Rough figures, taken from calculations and perturbed at random.

We report the approximate r²SCAN segregation energy from bulk Si0.5Ge0.5 for arsenic substituted for germanium or silicon at the interface of Si0.5Ge0.5 grown on Si(110) (2D concentration of 1.19×10¹⁴ atoms per cm²) (remark: the alloy is an ordered stand-in) as -0.07 eV.
Note on a TiCu2Al/diamond (110) Schottky junction (remark: this method failed its lab check): barrier height ΦBp with approximate r2SCAN with HSE06 band edges is about 1.01 eV.
The approximate r²SCAN result for the (4+/3+) charge transition level above the VBM of a defect pair of Y replacing Hf and N replacing O (Y_Hf–N_O) in ordered Hf0.5Zr0.5O2 (No. 7, ordered alloy phase) (remark: the host may rearrange around N_O–Y_Hf(+4); N_O–Y_Hf(+4) may not be converged) is about 0.0 eV.
For 1L-BiTeCl/1L-WTe2 (remark: unreliable, as it has next to no gap), the conduction band offset of the top layer with respect to the bottom layer expected from approximate r2SCAN+rVV10 with HSE06 band edges is -2.2 eV.
According to approximate r²SCAN, the binding energy Eb (positive if bound) for (Mg_Si–Mg_Si)[-] formed from Mg_Si[-] + Mg_Si[0] for a defect pair of Mg replacing Si and Mg replacing Si (Mg_Si–Mg_Si) in quartz (silica) (No. 154) (remark: Mg_Si–Mg_Si can rearrange into a lower defect; the host may rearrange around Mg_Si(0)) equals 2.30 eV.
The (5+/4+) charge transition level above the VBM that approximate PBE0 assigns to a defect pair of Ti replacing Al and C replacing O (Ti_Al–C_O) in sapphire (alumina) (remark: C_O–Ti_Al(+5) may not be converged; C_O–Ti_Al(+4) may not be converged) is 1.24 eV.
[approximate HSE] The binding energy Eb (positive if bound) for neutral pair from neutral constituents for a defect pair of the C interstitial and substitutional Sn (C_i–Sn_Si) in diamond cubic silicon is 0.90 eV.
Question: For As substituting for Si in plane 4 (site 1, 4 Si neighbors) at the a-Ti0.50Si0.50/Si interface, sample 6, what is the impurity segregation energy from the bulk in approximate r2SCAN (VASP, unrelaxed)? Answer: about 0.05 eV.
